Values estimated by a neural network (not first-principles results).

RhTe$_{2}$/single-layer GeSe / ML-r2SCAN+rVV10 / unrelaxed work of separation 0.40 J/m²
orthorhombic barium aluminum sulfide (Cccm, #66) / ML-DD-r2SCANH with spin-orbit coupling / estimated band gap 5.75 eV
trigonal La$_{3}$Nb$_{3}$O$_{18}$Si$_{2}$Ti (P312, #149) / ML-r²SCAN (remark: without LO-TO splitting) / highest zone-center phonon 958 cm⁻¹
cubic CdSc$_{2}$Te$_{4}$ (Fd$\bar{3}$m, #227) / ML-r2SCAN+rVV10 / formation energy -1.17 eV per atom
monoclinic Cr$_{2}$NiTe$_{2}$ (C2/c, #15) / ML-r²SCAN / bulk modulus 56 GPa
tetragonal TlSe (211) on a monoclinic HfS$_{3}$ (001) substrate / ML-r2SCAN+rVV10 (remark: this method failed a lab check) / work of separation 0.25 J/m²
MnBPO4(OH)2 (Cmcm) / ML-r2SCAN+U / bulk modulus 95 GPa
(102) tetragonal AgAlFe$_{2}$Se$_{4}$ surface (I$\bar{4}$2m, #121) / ML-r2SCAN+rVV10 / ionization energy 5.36 eV